{"compound": "Ba3ZnSb2O9", "space_group": "P-3m1", "method": "ML-r²SCAN, of the electrons alone, at long wavelengths", "birefringence δ": 0.015}
{"compound": "O8H8Br2CoN2S2", "space_group": "C2/c", "method": "ML-HSE", "birefringence δ": 0.070}
{"compound": "Mn2O3S", "space_group": "Pm", "method": "ML-HSE", "birefringence δ": 0.374}
{"compound": "K3Sc(PO4)2", "space_group": "P-3m1", "method": "ML-r²SCAN, of the electrons alone, at long wavelengths", "birefringence δ": 0.019}
{"compound": "In2Ga4Si3Te3", "space_group": "R3m", "method": "ML-HSE", "birefringence δ": 0.098}
{"compound": "Ba2V3PO12", "space_group": "P1", "method": "ML-HSE", "birefringence δ": 0.107}
{"compound": "CoBr3", "space_group": "R-3", "method": "ML-r²SCAN+U+rVV10 and HSE06", "birefringence δ": 0.400}
{"compound": "hafnium triselenide (HfSe3)", "space_group": "P2_1/m", "method": "ML-HSE", "birefringence δ": 0.738}